In place of calculations or measurements, all entries below give a machine-learned model's estimate of what the named method would yield. Some random noise has been added.

For reference, the ML-predicted hybrid DFT (HSE06) binding energy (positive if they attract) (between neutral defects) for the Au-Co pair (Au_Si–Co_Si) in diamond cubic Si (Fd-3m) is 0.67 eV.
Note that the ML-predicted hybrid DFT (HSE06) association energy (isolated defects minus complex) for neutral pair from neutral constituents for a C–Ag defect pair (C_As–Ag_In) in CuAu-I ordered In₀.₅Ga₀.₅As (#115, an ordered alloy) is -0.11 eV.
For an interface between HfGe2 and Si(110) containing boron at a site normally held by Si (remark: an idealized interface), we find the ML-predicted DFT (r2SCAN) bulk-to-interface transfer energy (dopant energy at the best interface site minus that in the semiconductor) to be -1.02 eV.
The ML-predicted hybrid DFT (HSE06) binding energy of the complex (isolated defects minus complex) for neutral defects for the manganese-sodium pair (Mn_i–Na_i) in zinc-blende BAs is 0.8 eV.
Question: For Cr on Si's site next to Zn on Si's site in zinc-blende SiGe (F-43m, an ordered alloy), what is the binding energy for neutral defects (energy cost of separating the pair) in ML-predicted hybrid DFT (HSE06)? Answer: about 0.9 eV.
The ML-predicted hybrid DFT (HSE06) prediction for the incremental binding energy (separate cluster and interstitial minus the combined complex, all neutral) of an interstitial carbon atom bound to the Al2V complex in Ge is 5.6 eV.
Property: sequential binding energy (energy with which the preformed neutral cluster holds one further neutral interstitial); system: an interstitial carbon atom added to the vacancy-centred S3V cluster in elemental silicon (Si); ML-predicted hybrid DFT (HSE06) value: 1.4 eV.
Estimated dopant segregation energy (best interface site relative to the semiconductor interior, negative if the interface is preferred) for nitrogen on a host lattice site at the plane of contact between Pd and Si(110) (remark: an idealized interface) (ML-predicted DFT (r2SCAN)): -2.79 eV.
The ML-predicted hybrid DFT (HSE06) prediction for the binding energy (positive if they attract) (between neutral defects) of interstitial Cl next to interstitial Fe in diamond-cubic Ge (Fd-3m) is about 0.6 eV.
